Output of a DFT surrogate for known or invented materials (not simulated directly)

| formula | space group | system | functional | formation energy [eV] |
|---|---|---|---|---|
| sodium gallium telluride (NaGaTe2) | P4/nmm | V_{Ga}^{×}, in the gallium-rich limit | ML-r2SCAN+rVV10 | 2.0 |
| cobalt ruthenium oxide (CoRuO4) | P2/c | V_{O}^{×}, in the oxygen-rich limit | ML-DFT (r2SCAN) | 2.7 |
| Nb-Ag-Hg compound Nb3AgHg2 | Cmmm | V_{Ag}^{×}, in the silver-rich limit | ML-DFT (r2SCAN) | 1.3 |
| cobalt antimonate (CoSb2O6) | P321 | V_{O}^{×}, in the oxygen-rich limit | ML-r2SCAN+U | 3.7 |
| calcium palladium silicide (CaPd2Si2) | I4/mmm | V_{Ca}^{×}, in the calcium-rich limit | ML-DFT (r2SCAN) | 3.7 |
| SmInS3 | C2/m | neutral S vacancy, S-rich | ML-r2SCAN+rVV10 | 2.3 |
| Mg-Pt-Sn compound MgPtSn2 | C2 | V_{Pt}^{×}, in the platinum-rich limit | ML-DFT (r2SCAN) | 2.5 |
| Sc-Hf-Bi compound Sc3HfBi5 | P6_3/mcm | V_{Sc}^{×}, in the scandium-rich limit | ML-r2SCAN+rVV10 | 1.9 |